Machine-learning estimates, not calculations

estimated r2SCAN+rVV10 predicts that bcc Cs (110)/tetragonal BiOI (001) (remark: this method failed a lab check: work of separation) has an interfacial work of separation of 0.66 J m-2.

estimated r2SCAN+rVV10 gives cubic SrHg (111)/1T-PtTe$_2$ (0001) an interfacial work of separation of 1.15 J m-2.

estimated r2SCAN+rVV10 gives anti-ThCr2Si2-type Gd$_2$BiO$_2$ (101)/cubic Ta$_3$Al$_2$C (110) an interfacial work of separation of 2.16 J m-2.

estimated r2SCAN+rVV10 gives P42/mnm V8N(100) on Im-3m Na(100) an interfacial work of separation of 1.37 J m-2.

estimated r2SCAN+rVV10 predicts that cubic YPt$_3$ (100)/B2 HoRh (110) has an interfacial work of separation of 3.81 J m-2.

estimated r2SCAN+rVV10 gives cubic YIr$_2$ (110)/cubic CoGa (110) an interfacial work of separation of 3.56 J m-2.

estimated r2SCAN+rVV10 gives hexagonal Ti$_2$GaC (0001)/tetragonal Mo$_2$B (211) an interfacial work of separation of 5.17 J m-2.

estimated r2SCAN+rVV10 gives rhombohedral Ga$_2$O$_3$ (01$\bar{1}$2)/cubic CdF$_2$ (110) an interfacial work of separation of 1.33 J m-2.

estimated r2SCAN+rVV10 gives rock-salt TbAs (100)/orthorhombic Cu$_2$SnTe$_3$ (010) an interfacial work of separation of 0.57 J m-2.

estimated r2SCAN+rVV10 gives cubic LaRh$_2$ (110)/monoclinic Bi$_2$O$_3$ (10$\bar{1}$) (remark: this method failed a lab check: work of separation) an interfacial work of separation of 1.81 J m-2.

estimated r2SCAN+rVV10 predicts that fcc Pt (111)/tetragonal La$_2$Pd$_2$O$_5$ (110) (remark: this method failed a lab check: work of separation) has an interfacial work of separation of 1.95 J m-2.

estimated r2SCAN+rVV10 predicts that P-3m1 TiTe2(0001) on Cmc21 WP2(111) has an interfacial work of separation of 0.64 J m-2.

estimated r2SCAN+rVV10 predicts that Cmcm CrB(021) on R-3m RbSmSe2(10-14) (remark: this method failed a lab check: work of separation) has an interfacial work of separation of 1.94 J m-2.

estimated r2SCAN+rVV10 predicts that B2 HoRh (110)/tetragonal BiOF (001) (remark: this method failed a lab check: work of separation) has an interfacial work of separation of 1.56 J m-2.

estimated r2SCAN+rVV10 predicts that cubic LaZn (100)/tetragonal TiAlN$_2$ (001) [rock salt (100)] has an interfacial work of separation of 2.13 J m-2.

estimated r2SCAN+rVV10 gives cubic ZnAl$_2$O$_4$ (100)/PbFCl-type NdOCl (001) an interfacial work of separation of 1.64 J m-2.